Estimated by a model fitted to DFT

formula  symmetry  system  theory  remark  transition level above valence band (0/-1) [eV]
HfZrO4  Pc  complex of a Sc_Hf substitution and a V_Zr vacancy, an ordered alloy  ML-predicted HSE06  shallow levels aren't counted  1.11